These calculated values have been blurred a little, so none is exact.

For the transition level ε(1+/0) measured from the VBM of Ta on Zr's site next to a vacancy of O in monoclinic ZrO2 (P21/c), approximate PBE0 yields about 4.38 eV.
In the case of the Va_N–S_N complex in c-boron nitride (remark: S_N–v_N can rearrange into a lower defect), the transition level ε(2+/1+) measured from the VBM from approximate PBE0 is 3.34 eV.
Evaluating the transition level ε(2-/3-) measured from the VBM for the Ti_Hf–P_Si complex in zircon-type hafnium silicate with approximate PBE0 gives 6.98 eV.
Approximate HSE06 hybrid DFT | the Si_Hf–La_Hf complex in ferroelectric orthorhombic hafnium oxide (remark: some electrons of La_Hf–Si_Hf(-3) may be the host's own) | transition level ε(1-/3-) measured from the VBM | about 4.68 eV
Based on approximate HSE06 hybrid DFT, the transition level ε(2-/3-) measured from the VBM for the Va_W–O_S complex in 2H-tungsten disulfide (remark: O_S–v_W(-3) may not be converged) is estimated at 1.40 eV.
In the approximate r2SCAN meta-GGA description of the W_Hf–La_Zr complex in HfZrO4 (HZO) (#7, ordered mixed crystal), the transition level ε(1-/2-) measured from the VBM is about 4.2 eV.
We report the approximate PBE0 transition level ε(0/1-) measured from the VBM for Mg on Zr's site next to a vacancy of O in monoclinic ZrO2 (P21/c) as about 4.8 eV.
Entry for the Si_Ga–Se_As complex in zinc blende gallium arsenide (#216): approximate HSE06 hybrid DFT transition level ε(2+/0) measured from the VBM = 1.34 eV.
We report the approximate r2SCAN meta-GGA transition level ε(1+/0) measured from the VBM for Ta on Sn's site next to a vacancy of Sn in rutile SnO2 (P42/mnm) (remark: Ta_Sn–v_Sn(+1) can rearrange into a lower defect; the host may rearrange around Ta_Sn–v_Sn(+1); the host may rearrange around Ta_Sn–v_Sn(0); Ta_Sn–v_Sn can rearrange into a lower defect) as about 0.60 eV.
Going by approximate PBE0, the transition level ε(0/1-) measured from the VBM for the point defect Va_Zn in wurtzite zinc oxide should be about 1.08 eV.
As for the Mn_Ga–Be_Ga complex in hexagonal gallium nitride, the transition level ε(1-/2-) measured from the VBM with approximate r2SCAN meta-GGA comes out at 2.19 eV.
The transition level ε(1-/2-) measured from the VBM that approximate r2SCAN meta-GGA assigns to the Ti_Hf–La_Zr complex in HfZrO4 (HZO) (#7, ordered mixed crystal) is about 3.5 eV.
For a system consisting of S on O's site next to a vacancy of Ga in beta-Ga2O3 (C2/m) (remark: S_O–v_Ga(+5) may not be converged; S_O–v_Ga(+3) can rearrange into a lower defect; S_O–v_Ga can rearrange into a lower defect), the approximate r2SCAN meta-GGA transition level ε(5+/3+) measured from the VBM is about 0.12 eV.
Using approximate HSE06 hybrid DFT, we find that the transition level ε(3-/4-) measured from the VBM for the Va_Al–Be_Al complex in cubic aluminum arsenide (remark: Be_Al–v_Al can rearrange into a lower defect) is 1.58 eV.
As for the point defect Si_Al in alpha-alumina (remark: some electrons of Si_Al(-2) may be the host's own), the transition level ε(1-/2-) measured from the VBM with approximate PBE0 comes out at about 8.0 eV.
The approximate r2SCAN meta-GGA value of the transition level ε(4+/2+) measured from the VBM for the C_N–C_N complex in wurtzite gallium nitride (#186) (remark: C_N–C_N(+4) may not be converged; the host may rearrange around C_N–C_N(+4)) is 0.10 eV.
For the transition level ε(1+/1-) measured from the VBM of the Mg_Hf–C_O complex in HfO2 (hafnium oxide) (#29), approximate HSE06 hybrid DFT yields about 4.10 eV.
